ZnGa₂S₄(100)/InGaSb₂(100) [zincblende (110)] heterojunction; ML-r2SCAN+rVV10 with HSE06 band edges; valence band discontinuity ΔEv (positive if higher in the film): -2.10 eV
I-4 ZnAl2Te4(100) on F-43m InP(110); ML-r2SCAN+rVV10 with HSE06 band edges; valence band discontinuity ΔEv (positive if higher in the film): -0.30 eV
AlSb(110)/Li₂S(110) heterojunction; ML-r2SCAN+rVV10 with HSE06 band edges; valence band discontinuity ΔEv (positive if higher in the film): 2.56 eV
I4/mmm Na2HgO2(001) on P-3m1 Ge2Sb2Te5(0001); ML-r2SCAN+rVV10 with HSE06 band edges; valence band discontinuity ΔEv (positive if higher in the film): -0.42 eV